formula	space group	theory	ε(0)
SrCaTa2O7	Immm	ML-DFT (r2SCAN)	55.3
CdCo3Ir6S13	Amm2	ML-DFT (r2SCAN)	16.8
Li6VCl8 Suzuki phase	-	ML-r2SCAN+U and HSE06	9.4
DyPtBSe3	P63/m	ML-hybrid DFT (HSE06)	13.4